NaZn4Ag3Sb4 (space group P-43m) | ML-HSE06 hybrid DFT | predicted bandgap energy 0.00 eV
Li2ScMgSnAs (space group R3m) | ML-HSE06 hybrid DFT | predicted bandgap energy 0.31 eV